These calculated values have been blurred a little, so none is exact.

We report the approximate DFT-r2SCAN bulk-to-interface segregation energy ΔE_seg (AlAs bulk reference) for substitutional Sb on the As site at the AlAs/GaAs(001) interface (0.78×10¹⁴ per cm²) as -0.32 eV.
For a system consisting of tin monoxide/BiBrTe bilayer (remark: this method failed a lab check: barrier for holes), the approximate r2SCAN+rVV10 with HSE06 band edges VBO (BiBrTe − SnO) is about 0.09 eV.
For the interface segregation energy E_seg with respect to bulk Ge of the Ge/Si(001) heterostructure with an interfacial Ge or Si atom replaced by Bi (1.69×10¹⁴ per cm²), approximate DFT-HSE06 yields -0.1 eV.
For N on O's site next to N on O's site in ZrSiO4 (I41/amd), the transition level ε(0/+1) measured from the VBM at the approximate DFT-r2SCAN level of theory is about 2.1 eV.
